| Crystal | Symmetry | Case | Theory | Remark | Transition level above valence band (+1/0) [eV] |
|---|---|---|---|---|---|
| ZnS | F4̄3m | Ba_Zn | ML-r2SCAN with HSE06 band edges | further charges may be stable | 0.35 |
| Zn3S2Se | Cc | Br on Se's site | ML-DFT-HSE06 | further charges may be stable | 2.97 |
| Ca₄SiN₄ | P2₁/c | O_N | ML-DFT-HSE06 | further charges may be stable | 2.44 |
| ZnV2O6 | C2/m | Al on Zn's site | ML-DFT-HSE06 | further charges may be stable | 2.79 |
| Cd₃SeS₂ | Fdd2 | Sc_Cd | ML-DFT-HSE06 | further charges may be stable | 1.89 |
| CaMgSnSiP₄ | Pc | Vac_Sn | ML-DFT-HSE06 | further charges may be stable | 0.93 |
| HfSn₂O₆ | I4/mmm | Vac_O | ML-DFT-HSE06 | further charges may be stable | 2.51 |
| Ba2MgSi2O7 | C2/c | F on O's site | ML-r2SCAN with HSE06 band edges | further charges may be stable | 5.10 |
| Sr2ZrO4 | Pbam | interstitial Sr | ML-r2SCAN with HSE06 band edges | further charges may be stable | 4.88 |
| BaAlCd₂CuSe₄S₈ | P1̄ | P_Se | ML-DD-RSH-CAM | further charges may be stable | 0.84 |
| ZnAlON | Pmc2₁ | Si_N | ML-DFT-HSE06 | further charges may be stable | 1.85 |
| ordered Ge₀.₃₁₂₅Si₀.₆₈₇₅ | P1 | Au_Ge | ML-r2SCAN with HSE06 band edges | further charges may be stable | 0.06 |